{"compound": "AcScO3", "space_group": "R-3", "system": "T = 300 K", "method": "ML-r2SCAN", "constant-volume heat capacity [MJ/(m³ K)]": 2.25}
{"compound": "LuHO (lutetium oxyhydride)", "space_group": "P4/nmm", "system": "T = 300 K", "method": "ML-r2SCAN", "constant-volume heat capacity [MJ/(m³ K)]": 2.33}
{"compound": "RbTi2As5RhO18", "space_group": "P2_1", "system": "T = 300 K", "method": "ML-r2SCAN", "constant-volume heat capacity [MJ/(m³ K)]": 2.04}
{"compound": "CaYSi4N7", "space_group": "P-1", "system": "T = 300 K", "method": "ML-r2SCAN", "constant-volume heat capacity [MJ/(m³ K)]": 2.20}
{"compound": "Ca2TlNaO6", "space_group": "P2_1/c", "system": "T = 300 K", "method": "ML-r2SCAN", "constant-volume heat capacity [MJ/(m³ K)]": 2.60}
{"compound": "ordered Ba0.5Ca0.5TiN2", "space_group": "P4mm", "system": "T = 300 K", "method": "ML-r2SCAN", "constant-volume heat capacity [MJ/(m³ K)]": 2.18}
{"compound": "YCuS2Se8", "space_group": "P2/c", "system": "T = 300 K", "method": "ML-r2SCAN", "constant-volume heat capacity [MJ/(m³ K)]": 1.53}
{"compound": "Be3Cd3Ag4S12", "space_group": "I4_1/a", "system": "T = 300 K", "method": "ML-r2SCAN", "constant-volume heat capacity [MJ/(m³ K)]": 1.83}